Estimates, from a fitted model

For each compound: ML-estimated stiffness coefficient C13 [GPa]; ML-estimated Debye temperature Θ_D [K]; ML-estimated energy of formation [eV/atom]; ML-estimated thermal conductivity [W/(m K)]
P0.03As0.97 33.8 250 0.00 6.3
YGa2F9 34.4 380 -3.44 3.18
AgSmTe₂ 39.2 180 -1.06 0.86
BaNi2HgBi4S10 29.9 210 -0.57 0.58
Al₃Cr₂B₆ 79 910 -0.32 16.2